| formula | symmetry | theory | resistivity times mean free path along worst axis [×10⁻¹⁶ Ω m²] |
|---|---|---|---|
| tetragonal Hf$_{5}$Cu$_{3}$ intermetallic | P4/mmm, no. 123 | ML-r²SCAN | 34 |